Surrogate-model predictions (not first-principles results)

ML-r²SCAN+rVV10 run on trigonal CdAs₂O₆(101̄1)/cubic CdTe(110) stack (remark: this method failed a lab check) finished: ideal work of separation (W_sep) = 0.48 J/m2
ML-r²SCAN+rVV10 run on Fm-3m Ni(110) on C2/m MgV2O6(201) (remark: this method failed a lab check) finished: ideal work of separation (W_sep) = 1.48 J/m2
ML-r²SCAN+rVV10 run on hexagonal CuS(0001)/hexagonal Ti₂GaC(0001) stack (remark: this method failed a lab check) finished: ideal work of separation (W_sep) = 4.83 J/m2
ML-r²SCAN+rVV10 run on SiO₂(100) (P4₁2₁2)/monoclinic Ta₂O₅(110) stack (remark: this method failed a lab check) finished: ideal work of separation (W_sep) = 2.48 J/m2
ML-r²SCAN+rVV10 run on MoSi2-type TaNi₂(110)/rhombohedral Ba₂BiSbO₆(101̄4) stack (remark: this method failed a lab check) finished: ideal work of separation (W_sep) = 2.50 J/m2
ML-r²SCAN+rVV10 run on tetragonal Sn(110)/β-KBiS₂(101̄4) stack (remark: this method failed a lab check) finished: ideal work of separation (W_sep) = 0.48 J/m2
ML-r²SCAN+rVV10 run on rhombohedral NaErS₂(101̄4)/zinc-blende BeTe(111)B stack (remark: this method failed a lab check) finished: ideal work of separation (W_sep) = 0.94 J/m2
ML-r²SCAN+rVV10 run on layered LiNbO₂(0001)/rhombohedral CaPdF₆(011̄2) stack (remark: this method failed a lab check) finished: ideal work of separation (W_sep) = 2.02 J/m2
ML-r²SCAN+rVV10 run on cubic TmAu(110)/tetragonal CuInSe₂(110) stack (remark: this method failed a lab check) finished: ideal work of separation (W_sep) = 1.76 J/m2
ML-r²SCAN+rVV10 run on rhombohedral TlSbTe₂(101̄4)/tetragonal GeO₂(100) stack (remark: this method failed a lab check) finished: ideal work of separation (W_sep) = 0.40 J/m2
ML-r²SCAN+rVV10 run on cubic NaBr(100)/tetragonal Sr₂TiO₄(001) stack (remark: this method failed a lab check) finished: ideal work of separation (W_sep) = 0.57 J/m2
ML-r²SCAN+rVV10 run on orthorhombic Cs₂Se₃(010)/tetragonal CdZnTe₂(100) [zincblende (110)] stack (remark: this method failed a lab check) finished: ideal work of separation (W_sep) = 0.31 J/m2
ML-r²SCAN+rVV10 run on Pn-3m SiC2N4(111) on C2221 Y3TaO7(010) (remark: this method failed a lab check) finished: ideal work of separation (W_sep) = 1.57 J/m2
ML-r²SCAN+rVV10 run on Pm-3m ThRh3(110) on P-421m AgYTe2(001) (remark: this method failed a lab check) finished: ideal work of separation (W_sep) = 2.38 J/m2
ML-r²SCAN+rVV10 run on rock-salt NaI(100)/monoclinic InTaO₄(111̄) stack, lattice match 3 (remark: this method failed a lab check) finished: ideal work of separation (W_sep) = 0.48 J/m2
ML-r²SCAN+rVV10 run on tetragonal CuAlS₂(110)/rhombohedral LaAlO₃(011̄2) stack (remark: this method failed a lab check) finished: ideal work of separation (W_sep) = 1.74 J/m2
ML-r²SCAN+rVV10 run on Fm-3m KCl(100) on Pm-3m LaB6(111) (remark: this method failed a lab check) finished: ideal work of separation (W_sep) = 0.38 J/m2
ML-r²SCAN+rVV10 run on hexagonal GaN(101̄0)/hexagonal WSe₂(0001) stack (remark: this method failed a lab check) finished: ideal work of separation (W_sep) = 0.45 J/m2
ML-r²SCAN+rVV10 run on cubic HfN(100)/trigonal SrZn₂As₂(101̄1) stack (remark: this method failed a lab check) finished: ideal work of separation (W_sep) = 1.06 J/m2
ML-r²SCAN+rVV10 run on hexagonal NbB₂(0001)/rhombohedral Sr₂NBr(101̄4) stack (remark: this method failed a lab check) finished: ideal work of separation (W_sep) = 1.52 J/m2
ML-r²SCAN+rVV10 run on orthorhombic FeAl₃Si₂(100)/monoclinic SrSiO₃(111̄) stack (remark: this method failed a lab check) finished: ideal work of separation (W_sep) = 0.96 J/m2
ML-r²SCAN+rVV10 run on L10 NbIr(100)/chalcopyrite AgAlTe₂(110) stack (remark: this method failed a lab check) finished: ideal work of separation (W_sep) = 2.53 J/m2
ML-r²SCAN+rVV10 run on cubic Li₂Te(111)/trigonal HfS₂(0001) stack (remark: this method failed a lab check) finished: ideal work of separation (W_sep) = 0.29 J/m2
ML-r²SCAN+rVV10 run on hexagonal CdS(101̄0)/anti-ThCr2Si2-type Gd₂BiO₂(101) stack (remark: this method failed a lab check) finished: ideal work of separation (W_sep) = 0.95 J/m2